Estimates for ideal, clean interfaces

According to ML-r2SCAN+rVV10, a film of LaSn₃(100) on ScSb(100) has a W_sep of 1.1 J/m².
According to ML-r2SCAN+rVV10, a film of hexagonal C(0001) on Nb₄O₅(201) has a W_sep of 0.37 J/m².
According to ML-r2SCAN+rVV10, a film of LaYO₃(001) on AlInAs₂(112) [zincblende (110)] has a W_sep of 1.52 J/m².
According to ML-r2SCAN+rVV10, a film of TlI(010) on TiS₃(001) has a W_sep of 0.31 J/m².
At the ML-r2SCAN+rVV10 level, the Fe(110)/MoSi-terminated Mo₃Si(001) (A15 structure) interface (remark: this method has passed no lab check, and failed one on pairs that react) shows a W_sep of 4.52 J/m².
According to ML-r2SCAN+rVV10, a film of RuGa₂(001) on rhombohedral MoS₂(0001) has a W_sep of 0.74 J/m².
At the ML-r2SCAN+rVV10 level, a film of Pd(110) on V₃Sn(110) shows a W_sep of 5.88 J/m².
According to ML-r2SCAN+rVV10, the Fe(110)/B-terminated AlB₂(0001) (aluminium diboride structure) interface (remark: this method has passed no lab check, and failed one on pairs that react) has a W_sep of 4.35 J/m².